In0.1875Ga0.8125As0.625Sb0.375/InAlAs (56.25% In) grown on InP(110) by ML-HSE06+SOC → estimated band gap of In0.5625Al0.4375As 1.3 eV
Si0.96875Sn0.03125/Ge on Al(110) by ML-HSE06+SOC → estimated band gap of Ge 0.52 eV
Si0.125Ge0.875/Ge on In0.25Al0.125Ga0.625As(110) by ML-HSE06+SOC → estimated band gap of Ge 0.41 eV
InAs0.5P0.5/GaAs0.4375Sb0.5625 on GaAs(001) by ML-HSE06+SOC → estimated band gap of GaAs0.4375Sb0.5625 0.8 eV
Cd0.375Mg0.625Se0.0625Te0.9375/ZnSeTe (87.5% Te) grown on ZnTe(001) by ML-HSE06+SOC → estimated band gap of ZnSe0.125Te0.875 1.9 eV
In0.375Ga0.625As0.125Sb0.875/In0.375Ga0.625As on In0.25Ga0.75P(001) by ML-HSE06+SOC → estimated band gap of In0.375Ga0.625As 0.8 eV
InP/In0.8125Al0.1875P0.6875Sb0.3125 grown on GaAs(001) by ML-HSE06+SOC → estimated band gap of In0.8125Al0.1875P0.6875Sb0.3125 0.9 eV
GaAs/AlAsSb (6.25% Sb) grown on AlAs(001) by ML-HSE06+SOC → estimated band gap of AlAs0.9375Sb0.0625 1.8 eV